According to ML-HSE06, the point defect Ba_Y in Ba₂YInSe₅ in Cmc2₁ (remark: further charges may be stable) has a charge-state transition level (+/0) referenced to the VBM of 0.19 eV.
At the ML model of the study of a defect (r2SCAN, against HSE06's band edges) level, the point defect Fᵢ in BaSiO₃ in P2₁/c (remark: further charges may be stable) shows a mid-gap defect formation energy in the most favourable chemical-potential limit of 0.57 eV.
At the ML-r2SCAN level, Ag2PdF8 in P-1 shows a shear modulus G of 15.3 GPa.
According to ML-r2SCAN, the (In_Hg + Hg_In) defect complex in Hg₃InS₄ in P3̄m1 (charge: 0) has a formation energy of a close antisite pair of -0.09 eV.